{"formula": "NbZn", "sg": "P4/mmm", "case": "(100) surface", "xc": "ML-r²SCAN+rVV10", "workfunction [eV]": 4.20}
{"formula": "AlFe8Nb2Ta", "sg": "#156", "case": "(0001) slab", "xc": "ML-DFT-r2SCAN", "workfunction [eV]": 4.58}